ML estimates for known or invented materials (not simulated directly):

- NiBa<sub>2</sub>SbP [P4/mmm, #123]: ML-HSE06 estimated band gap 0.0 eV
- AgRbS [C2, #5]: ML-HSE06 estimated band gap 2.8 eV
- Pa<sub>7</sub>NO<sub>20</sub> [P-3, #147]: an ML model of an optimally tuned hybrid with spin-orbit coupling estimated band gap 4.2 eV
- RbHS [Amm2, #38]: ML-HSE06 estimated band gap 3.9 eV
- As<sub>4</sub>P<sub>2</sub>O<sub>15</sub> [P-1, #2]: ML-HSE06 estimated band gap 4.2 eV
- CaSHBr [P6<sub>3</sub>mc, #186]: ML-HSE06 estimated band gap 5.3 eV
- CaSr<sub>2</sub>H<sub>6</sub> [P-62m, #189]: ML-HSE06 estimated band gap 4.0 eV
- Ba2ScNbO6 [Fm-3m]: ML-DD-r2SCANH with spin-orbit coupling estimated band gap 4.9 eV
- YbSrN<sub>2</sub> [C2/m, #12]: ML-HSE06 estimated band gap 0.5 eV
- Au<sub>2</sub>Rh<sub>8</sub>Ni<sub>7</sub>Co<sub>7</sub>Mg<sub>5</sub> [C2/m, #12]: ML-HSE06 estimated band gap 0.0 eV
- Cs<sub>3</sub>AsSe<sub>3</sub> [Pm, #6]: ML-G0W0 with spin-orbit coupling estimated band gap 3.4 eV
- Li<sub>5</sub>GeP<sub>3</sub> [Cc, #9]: ML-HSE06 estimated band gap 1.1 eV